Read every value below as a machine-learned estimate of what the stated method would give, not as a calculation or measurement. Some random noise has been added.

Modelling AlAs (F-43m) with the Cr interstitial sitting right next to C at a site normally held by As with ML-predicted HSE06, one finds that the defect binding energy (pair and separate parts all uncharged, positive means bound) is 2.0 eV.
Our ML-predicted r2SCAN estimate of the dopant segregation energy (best interface site relative to the semiconductor interior, negative if the interface is preferred) for an extra Cr atom between lattice sites sitting between the amorphous Ta0.9Nb0.1O2.5 film and the Si(001) surface (remark: an idealized interface; a learned potential made the glass) is -0.24 eV.
Note on amorphous Al2Hf2O7 on Si(001) with the Sb_Si substitutional defect at the interface (remark: an idealized interface; a learned potential made the glass): segregation energy (negative when the best interface site is more stable than a site inside the semiconductor) with ML-predicted r2SCAN is about -0.3 eV.
Within the ML-predicted HSE06 approximation, the pair binding strength (energy by which the neutral pair lies below its separate neutral constituents) for the nearest-neighbour pair of an interstitial Cu atom and the N_i defect in LaAlO3 (R-3c) takes the value 4.1 eV.
Note that the ML-predicted r2SCAN dopant segregation energy (positive if the dopant prefers the semiconductor interior to every interface site) for one Cr atom in an interstitial position at the interface of Si(111) with an overlayer of TiNi2Ga (remark: an idealized interface) is about -0.8 eV.
